{"formula": "trigonal NaLi3V8As4O28", "sg": "P321", "xc": "ML-r2SCAN meta-GGA", "predicted E_gap [eV]": 2.31}
{"formula": "monoclinic W4AlSi2", "sg": "C2/c", "xc": "ML-r2SCAN meta-GGA", "predicted E_gap [eV]": 0.00}
{"formula": "rhombohedral La7ScMo6O30", "sg": "R-3", "xc": "ML-r²SCAN+U", "predicted E_gap [eV]": 3.13}
{"formula": "rhombohedral KAsS2", "sg": "R-3m", "xc": "ML-r2SCAN meta-GGA", "predicted E_gap [eV]": 1.54}
{"formula": "orthorhombic Zr8TaN9", "sg": "Pmm2", "xc": "ML-r2SCAN meta-GGA", "predicted E_gap [eV]": 0.00}
{"formula": "tetragonal AuCd8In15Ge8P32", "sg": "I-4", "xc": "ML-r²SCAN+rVV10", "predicted E_gap [eV]": 0.00}
{"formula": "triclinic Nb28Fe5Ni4Ir2Rh2", "sg": "P1", "xc": "ML-r2SCAN meta-GGA", "predicted E_gap [eV]": 0.00}
{"formula": "Zn2Zr2O5", "sg": "Cm", "xc": "ML-r²SCAN+U", "predicted E_gap [eV]": 0.72}